Machine-learning estimates, not calculations

P63/mmc MoSe2(0001) on R-3m Sr3V2O8(0001); surrogate r²SCAN+rVV10; separation work: 0.4 J m⁻²
ZnSiN2(010) with a LaZn(110) overlayer; surrogate r²SCAN+rVV10 (remark: this method failed a lab check: work of separation); separation work: 2.3 J m⁻²